Learned estimates of DFT results for possibly hypothetical materials.

Formula  Symmetry  System  Theory  Remark  Result
Hf6Ta3Sn4C6  R-3m  -  ML-r2SCAN  -  bulk modulus 162 GPa
tetragonal RbAlF₄(001) with a rhombohedral NaLuS₂(10-14) overlayer  -  -  ML-r²SCAN+rVV10 with HSE06 band edges  -  valence offset (film less substrate) 2.4 eV
GaAsSbS glass (atomic ratio Ga:As:Sb:S = 29:7:6:58)  -  -  ML-r²SCAN+D3  a learned potential made the glass  estimated gap without tail states 2.1 eV
Mg₂FeSe₃  R3m, No. 160  -  ML-HSE06  -  estimated band gap 2.5 eV
kesterite-type copper cobalt tin selenide  -  Mg at the Cu position (MgCu)  ML-DD-RSH-CAM  further charges may be stable  transition level above valence band (+1/0) 1.3 eV
Pd(111) on Sr-ended SrSnO3(010) (orthorhombic perovskite structure)  -  -  ML-r²SCAN+rVV10 with HSE06 band edges  -  electron barrier 1.1 eV
interface of β-Ga₂O₃ with β-Ga₀.₅Al₁.₅O₃, pseudomorphic on β-Al₀.₇₅In₀.₂₅GaO₃(−201)  -  -  an ML model of a dielectric-dependent hybrid+SOC  this method failed a lab check  electron barrier from the first layer into the second 1.2 eV
ahlfeldite (NiSeO₃·2H₂O)  -  at 300 K  ML-r²SCAN+U  -  isotopically pure lattice thermal conductivity 3.1 W/(m K)
Be₆B  R-3, No. 148  -  ML-r2SCAN  -  estimated band gap 0.0 eV
scheelite-type CaZnF₄(001)/orthorhombic Ag₂O₃(010) interface  -  -  ML-r²SCAN+rVV10  this method failed a lab check  work of separation 1.2 J/m²
Y₄MnN₅  C2/m, No. 12  Mn antisite on the N site (MnN)  ML-r²SCAN with HSE06 band edges  further charges may be stable  transition level above valence band (0/-1) 1.1 eV
MgTi₄C₅  C2/m, No. 12  -  ML-r2SCAN  -  phonon-limited resistivity at 300 K 22 μΩ cm